Estimated by a model fitted to DFT

P21/c Ag2SiS3(10-1) on P-6m2 GaSe(0001) by ML-r²SCAN+rVV10 -> work per unit area to separate the interface into two free surfaces 0.3 J/m²
cubic Pt(111) covered by cubic Co2MnSi(111) by ML-r²SCAN+rVV10 -> work per unit area to separate the interface into two free surfaces 4.8 J/m²